Machine-learning estimates, not calculations

ML-predicted r2SCAN+rVV10 predicts that Pm-3m LaSn3(100) on I4/mmm Ba3In2O6(001) (remark: this method failed a lab check: work of separation) has a work per unit area to separate the interface into two free surfaces of 1.13 J m⁻². ML-predicted r2SCAN+rVV10 predicts that V$_3$Sb(110) [Pm$\bar{3}$n] on PdAs$_2$(110) [Pa$\bar{3}$] has a work per unit area to separate the interface into two free surfaces of 4.19 J m⁻². ML-predicted r2SCAN+rVV10 gives Pd$_4$S(001) [P$\bar{4}$2$_1$c] on Fe(111) [Im$\bar{3}$m] a work per unit area to separate the interface into two free surfaces of 3.85 J m⁻². ML-predicted r2SCAN+rVV10 gives TiSe(10$\bar{1}$0) [P6$_3$/mmc] on FeCo(110) [Pm$\bar{3}$m] a work per unit area to separate the interface into two free surfaces of 2.7 J m⁻². ML-predicted r2SCAN+rVV10 predicts that a Sc(0001) coating on B-terminated W$_2$B(001) (CuAl2 type) (remark: this method has passed no lab check, and failed one on pairs that react) has a reversible work per unit area to separate the interface into two free surfaces of 4.21 J m⁻². ML-predicted r2SCAN+rVV10 predicts that ScPt$_3$(100) [Pm$\bar{3}$m] on PtGe$_2$(110) [Pnnm] has a work per unit area to separate the interface into two free surfaces of 3.2 J m⁻². ML-predicted r2SCAN+rVV10 gives a Ca(001) coating on La$_2$O$_3$(0001) (A-type sesquioxide type) (remark: this method failed a lab check: a work of adhesion's change between two substrates) a reversible work per unit area to separate the interface into two free surfaces of 1.07 J m⁻². ML-predicted r2SCAN+rVV10 gives P4/nmm BiOCl(001) on P21/m PbTi3O7(001) a work per unit area to separate the interface into two free surfaces of 0.29 J m⁻². ML-predicted r2SCAN+rVV10 predicts that Pnnm FeAs2(101) on R-3m KDyS2(10-14) has a work per unit area to separate the interface into two free surfaces of 0.82 J m⁻². ML-predicted r2SCAN+rVV10 gives Pn-3m Ag2O(100) on Fm-3m BaS(100) a work per unit area to separate the interface into two free surfaces of 1.76 J m⁻². ML-predicted r2SCAN+rVV10 gives I4/mmm Pa(101) on P63/mmc La(0001) a work per unit area to separate the interface into two free surfaces of 2.4 J m⁻². ML-predicted r2SCAN+rVV10 predicts that Im-3m Ta(110) on Pnnm CaBr2(010) (remark: this method failed a lab check: work of separation) has a work per unit area to separate the interface into two free surfaces of 0.72 J m⁻². ML-predicted r2SCAN+rVV10 predicts that Sb$_2$S$_3$(100) [Pnma] on Li$_2$Te(111) [Fm$\bar{3}$m] has a work per unit area to separate the interface into two free surfaces of 0.3 J m⁻². ML-predicted r2SCAN+rVV10 gives P21/c As2Se3(010) on R-3m NaInSe2(10-14) a work per unit area to separate the interface into two free surfaces of 0.34 J m⁻². ML-predicted r2SCAN+rVV10 predicts that Tm(0001) [P6$_3$/mmc] on Mg$_2$Sn(111) [Fm$\bar{3}$m] (remark: this method failed a lab check: work of separation) has a work per unit area to separate the interface into two free surfaces of 1.7 J m⁻². ML-predicted r2SCAN+rVV10 gives YbHg(111) [Pm$\bar{3}$m] on CdSe(110) [F$\bar{4}$3m] (remark: this method failed a lab check: work of separation) a work per unit area to separate the interface into two free surfaces of 1.37 J m⁻². ML-predicted r2SCAN+rVV10 predicts that La(0001) [P6$_3$/mmc] on Li$_3$As(10$\bar{1}$0) [P6$_3$/mmc] (remark: this method failed a lab check: work of separation) has a work per unit area to separate the interface into two free surfaces of 0.92 J m⁻². ML-predicted r2SCAN+rVV10 gives ScNi$_2$(110) [Fd$\bar{3}$m] on Sr$_2$NBr(10$\bar{1}$4) [R$\bar{3}$m] (remark: this method failed a lab check: work of separation) a work per unit area to separate the interface into two free surfaces of 1.58 J m⁻². ML-predicted r2SCAN+rVV10 predicts that Co$_2$MnGa(100) [Fm$\bar{3}$m] on HgCdTe$_2$(001) [P$\bar{4}$m2] [zincblende (100)] (remark: this method failed a lab check: work of separation) has a work per unit area to separate the interface into two free surfaces of 1.76 J m⁻². ML-predicted r2SCAN+rVV10 gives CuAu$_3$(111) [Pm$\bar{3}$m] on MoO$_2$(101) [P4$_2$/mnm] a work per unit area to separate the interface into two free surfaces of 1.82 J m⁻². ML-predicted r2SCAN+rVV10 gives P-6m2 MoP(10-10) on P63mc Ru7B3(10-10) a work per unit area to separate the interface into two free surfaces of 3.92 J m⁻². ML-predicted r2SCAN+rVV10 predicts that a Sr(001) coating on Si$_3$N$_4$(0001) (β-silicon nitride structure) (remark: this method failed its lab check) has a reversible work per unit area to separate the interface into two free surfaces of 1.78 J m⁻². ML-predicted r2SCAN+rVV10 predicts that TmIn$_3$(110) [Pm$\bar{3}$m] on Na$_2$HgO$_2$(110) [I4/mmm] (remark: this method failed a lab check: work of separation) has a work per unit area to separate the interface into two free surfaces of 1.65 J m⁻². ML-predicted r2SCAN+rVV10 predicts that BaMoO$_3$(100) [Pm$\bar{3}$m] on MoO$_2$(100) [P4$_2$/mnm] has a work per unit area to separate the interface into two free surfaces of 1.81 J m⁻². ML-predicted r2SCAN+rVV10 gives Ti$_2$C(111) [Fd$\bar{3}$m] on RbTmO$_2$(0001) [R$\bar{3}$m] (remark: this method failed a lab check: work of separation) a work per unit area to separate the interface into two free surfaces of 0.51 J m⁻². ML-predicted r2SCAN+rVV10 predicts that YbSi$_2$(10$\bar{1}$1) [P6/mmm] on ZrTe$_5$(021) [Cmcm] has a work per unit area to separate the interface into two free surfaces of 1.02 J m⁻². ML-predicted r2SCAN+rVV10 gives MgPd(110) [Pm$\bar{3}$m] on RbI(110) [Fm$\bar{3}$m] (remark: this method failed a lab check: work of separation) a work per unit area to separate the interface into two free surfaces of 0.39 J m⁻². ML-predicted r2SCAN+rVV10 predicts that Al(100) [Fm$\bar{3}$m] on HfZrO$_4$(001) [P$\bar{1}$] [baddeleyite (001)] (remark: this method failed a lab check: work of separation) has a work per unit area to separate the interface into two free surfaces of 1.33 J m⁻². ML-predicted r2SCAN+rVV10 gives Co$_2$FeAl(100) [Fm$\bar{3}$m] on BaNbO$_3$(110) [Pm$\bar{3}$m] a work per unit area to separate the interface into two free surfaces of 1.81 J m⁻². ML-predicted r2SCAN+rVV10 gives VNi$_3$(101) [I4/mmm] on TiSi$_2$(001) [Fddd] a work per unit area to separate the interface into two free surfaces of 4.6 J m⁻². ML-predicted r2SCAN+rVV10 gives WS$_2$(0001) [P6$_3$/mmc] on SrSb$_2$O$_6$(11$\bar{2}$0) [P$\bar{3}$1m] a work per unit area to separate the interface into two free surfaces of 0.36 J m⁻². ML-predicted r2SCAN+rVV10 gives R32 Ni3S2(10-11)/R-3m LiCoO2(10-14) (remark: this method failed a lab check: work of separation) a work per unit area to separate the interface into two free surfaces of 1.25 J m⁻².